Rough figures, taken from calculations and perturbed at random

formula	space group	system	functional	remark	result
monoclinic ZrO₂	-	zirconium-site silicon next to oxygen-site carbon	approximate hybrid DFT (HSE06)	the host may rearrange around C_O–Si_Zr(+6); C_O–Si_Zr(+6) may not be converged	transition level (+6/+4) above Ev 1.72 eV
monoclinic HfO₂	P2₁/c	lithium interstitial next to oxygen-site carbon	approximate hybrid DFT (HSE06)	some electrons of Li_i(-1) may be the host's own	binding energy Eb for Fermi level at the conduction band minimum (isolated defects minus complex) 0.27 eV